Output of a DFT surrogate for real and hypothetical materials (not calculations)

1. InP<sub>1−x</sub>Sb<sub>x</sub> (x = 0.5625)–Al<sub>x</sub>Ga<sub>1−x</sub>Sb (x = 0.8125) heterointerface on a (001) GaSb substrate: ML-HSE06 + SOC (remark: this method failed a lab check) electron barrier from InP<sub>0.4375</sub>Sb<sub>0.5625</sub> into Al<sub>0.8125</sub>Ga<sub>0.1875</sub>Sb 0.89 eV
2. AlN/Mg0.25Zn0.75O on GaN(10−10): ML-HSE06 + SOC (remark: this method failed a lab check) electron barrier from AlN into Mg<sub>0.25</sub>Zn<sub>0.75</sub>O -1.23 eV
3. GaSb–Cd<sub>0.625</sub>Mg<sub>0.375</sub>S<sub>0.5</sub>Se<sub>0.5</sub> heterointerface on a (001) GaSb substrate: ML-HSE06 + SOC (remark: this method failed a lab check) electron barrier from GaSb into Cd<sub>0.625</sub>Mg<sub>0.375</sub>S<sub>0.5</sub>Se<sub>0.5</sub> -0.29 eV
4. AlAs<sub>1−x</sub>Sb<sub>x</sub> (x = 0.375)–In<sub>x</sub>Al<sub>1−x</sub>Sb (x = 0.375) heterointerface on a (001) In<sub>0.625</sub>Al<sub>0.375</sub>As substrate: ML-HSE06 + SOC (remark: this method failed a lab check) electron barrier from AlAs<sub>0.625</sub>Sb<sub>0.375</sub> into In<sub>0.375</sub>Al<sub>0.625</sub>Sb 0.16 eV